Neural-network predictions for possibly hypothetical materials (not calculations):

Ni (Fm-3m), dilute Ir solute
functional: ML-r2SCAN meta-GGA
heat of solution from its element: 0.13 eV

C (P6₃/mmc, hexagonal), Bi in dilute solid solution
functional: ML-r2SCAN+rVV10
heat of solution from its element: 7.61 eV